Estimates for ideal, clean interfaces

tetragonal MnO$_2$(100) grown on cubic PbS(100); surrogate r²SCAN+rVV10; work per unit area to separate the interface into two free surfaces 0.8 J/m²
tetragonal Ga$_2$AsP(100) [zincblende (110)] grown on cubic RuSi(110); surrogate r²SCAN+rVV10; work per unit area to separate the interface into two free surfaces 2 J/m²
P4/mmm FePt(001) on Pnma CaSnO3(010); surrogate r²SCAN+rVV10 (remark: this method failed a lab check: work of separation); work per unit area to separate the interface into two free surfaces 2.5 J/m²
Y(0001) on top of LiTaO$_3$(11$\bar{2}$0); surrogate r²SCAN+rVV10 (remark: this method failed a lab check: a work of adhesion's change between two substrates); reversible work per unit area to separate the interface into two free surfaces 2.4 J/m²
R-3m Ti5Al2C3(0001) on Pn-3m SiC2N4(111); surrogate r²SCAN+rVV10 (remark: this method failed a lab check: work of separation); work per unit area to separate the interface into two free surfaces 2.4 J/m²
P63/mmc NbSe2(0001) on P4/mmm TiAlN2(001) [rock salt (100)]; surrogate r²SCAN+rVV10; work per unit area to separate the interface into two free surfaces 2 J/m²
hexagonal AuSn(10$\bar{1}$0) grown on tetragonal PtS(101); surrogate r²SCAN+rVV10 (remark: this method failed a lab check: work of separation); work per unit area to separate the interface into two free surfaces 1.3 J/m²
bcc K(110) grown on tetragonal PtS(112); surrogate r²SCAN+rVV10 (remark: this method failed a lab check: work of separation); work per unit area to separate the interface into two free surfaces 1.5 J/m²
cubic AlP(110) grown on cubic RbF(100); surrogate r²SCAN+rVV10; work per unit area to separate the interface into two free surfaces 0.3 J/m²
tetragonal Mo$_5$Si$_3$(101) grown on tetragonal TiH$_2$(101); surrogate r²SCAN+rVV10; work per unit area to separate the interface into two free surfaces 2.9 J/m²
Pnma Sb2S3(100) on Fm-3m AgCl(100); surrogate r²SCAN+rVV10; work per unit area to separate the interface into two free surfaces 0.4 J/m²
trigonal Sb$_2$Te(0001) grown on palmierite-type Ba$_3$V$_2$O$_8$(0001); surrogate r²SCAN+rVV10 (remark: this method failed a lab check: work of separation); work per unit area to separate the interface into two free surfaces 0.2 J/m²
trigonal TiSe$_2$(0001) grown on cubic RuAl(110); surrogate r²SCAN+rVV10; work per unit area to separate the interface into two free surfaces 1.6 J/m²
cubic LaMg$_2$(111) grown on bcc Ta(111); surrogate r²SCAN+rVV10; work per unit area to separate the interface into two free surfaces 2.7 J/m²
fcc Ni(111) grown on orthorhombic Ag$_2$BaSnS$_4$(100); surrogate r²SCAN+rVV10 (remark: this method failed a lab check: work of separation); work per unit area to separate the interface into two free surfaces 1.8 J/m²
antifluorite Ir$_2$P(110) grown on bcc Na(110); surrogate r²SCAN+rVV10; work per unit area to separate the interface into two free surfaces 1.9 J/m²